# Neural-network predictions for materials that may not exist

ML-DFT (PBEsol) predicts that AsFeTa (Pnma, no. 62) has an intrinsic resistivity at 300 K of 68 μΩ cm. ML-r2SCAN meta-GGA predicts that ordered Zr0.2Ti0.8Ru (P4/mmm, no. 123) has an intrinsic resistivity at 300 K of 7.7 μΩ cm. ML-DFT (PBEsol) gives CuLa4Pt2Zr (Cm, no. 8) an intrinsic resistivity at 300 K of 118 μΩ cm. ML-PBEsol with spin–orbit coupling predicts that Hf3P2 (P4/mbm) has an intrinsic resistivity at 300 K of 46.0 μΩ cm. ML-r2SCAN meta-GGA predicts that Ba3Zn2In2 (C2/m) has an intrinsic resistivity at 300 K of 115 μΩ cm. ML-r2SCAN meta-GGA predicts that B2NbSc (Amm2, no. 38) has an intrinsic resistivity at 300 K of 24.1 μΩ cm. ML-PBEsol with spin–orbit coupling predicts that WSc (Amm2) has an intrinsic resistivity at 300 K of 59 μΩ cm. ML-PBEsol with spin–orbit coupling predicts that Mn3Si (Cmcm, no. 63) has an intrinsic resistivity at 300 K of 81 μΩ cm. ML-r2SCAN meta-GGA gives Al2C3Y5 (R-3m, no. 166) an intrinsic resistivity at 300 K of 79 μΩ cm. ML-PBEsol with spin–orbit coupling gives HfInPtSe (Fmm2, no. 42) an intrinsic resistivity at 300 K of 71 μΩ cm. ML-PBEsol with spin–orbit coupling predicts that ordered Zr0.5Ti0.5In2Pd (R3m, no. 160) has an intrinsic resistivity at 300 K of 52 μΩ cm. ML-r2SCAN meta-GGA gives PtAg3 (Pmmm) an intrinsic resistivity at 300 K of 2.72 μΩ cm. ML-PBEsol with spin–orbit coupling predicts that AgPd3Pt (C2/m, no. 12) has an intrinsic resistivity at 300 K of 19.6 μΩ cm. ML-r2SCAN meta-GGA gives CInNTaZr2 (P63/mmc, no. 194) an intrinsic resistivity at 300 K of 33.1 μΩ cm. ML-r2SCAN meta-GGA predicts that B12Co10Fe5Mg6 (Cmc21, no. 36) has an intrinsic resistivity at 300 K of 61 μΩ cm. ML-r2SCAN meta-GGA gives Bi2Sc2SnTe (P3m1, no. 156) an intrinsic resistivity at 300 K of 54 μΩ cm. ML-r2SCAN meta-GGA gives H6Ir2Li (Fm-3m, no. 225) an intrinsic resistivity at 300 K of 11.4 μΩ cm. ML-DFT (PBEsol) predicts that RhZn2 (Fd-3m, no. 227) has an intrinsic resistivity at 300 K of 13.2 μΩ cm. ML-r2SCAN meta-GGA predicts that B3N2Rh6Ti15 (I-4m2, no. 119) has an intrinsic resistivity at 300 K of 153 μΩ cm. ML-r2SCAN meta-GGA gives GeLi2Ni5 (Pbam, no. 55) an intrinsic resistivity at 300 K of 21.7 μΩ cm. ML-PBEsol with spin–orbit coupling gives As2Au2Co4Ni3Y2 (P2/m, no. 10) an intrinsic resistivity at 300 K of 45.4 μΩ cm. ML-r2SCAN meta-GGA predicts that Cu2RhTi (I4/mmm, no. 139) has an intrinsic resistivity at 300 K of 12.6 μΩ cm. ML-r2SCAN meta-GGA gives AuPt8Zn7 (Cmmm, no. 65) an intrinsic resistivity at 300 K of 5.0 μΩ cm. ML-r2SCAN meta-GGA gives AlCoHf3Ni (P4mm, no. 99) an intrinsic resistivity at 300 K of 43.9 μΩ cm. ML-r2SCAN meta-GGA gives La6Se5 (C2/m, no. 12) an intrinsic resistivity at 300 K of 67 μΩ cm. ML-r2SCAN meta-GGA gives Ru2MnTcNi2B4 (Pmm2) an intrinsic resistivity at 300 K of 54 μΩ cm. ML-DFT (PBEsol) predicts that Ba24Sc4C3N3 (P422) has an intrinsic resistivity at 300 K of 112 μΩ cm. ML-r2SCAN meta-GGA predicts that SiMo4Ru (Fm-3m) has an intrinsic resistivity at 300 K of 35.9 μΩ cm. ML-r2SCAN meta-GGA predicts that C2HoMn (Amm2, no. 38) has an intrinsic resistivity at 300 K of 73 μΩ cm. ML-r2SCAN meta-GGA predicts that S6Sc4Se5Ta17 (C2/m, no. 12) has an intrinsic resistivity at 300 K of 123 μΩ cm. ML-r2SCAN meta-GGA gives N2Pb2Zr3 (R-3m, no. 166) an intrinsic resistivity at 300 K of 31.9 μΩ cm. ML-r2SCAN meta-GGA predicts that La6S2SbSe3 (C2/m, no. 12) has an intrinsic resistivity at 300 K of 37.6 μΩ cm.